Machine-learning estimates for real and hypothetical materials (not simulated directly):

Within ML-r2SCAN+rVV10, cubic Sr₁₂Zn₆In in Im3̄, cubic is found to have a Young's modulus E of 28.9 GPa. Na4BrF3 in Pmmn was studied in ML-r2SCAN + spin-orbit coupling, where its r²SCAN bandgap including SOC equals 5.36 eV.